# Neural-network predictions for known or invented materials (not first-principles results)

ML-r2SCAN run on Ga₂Sr₃Sb₄ (space group C2/c, #15) finished: r2SCAN gap without the coupling = 0.31 eV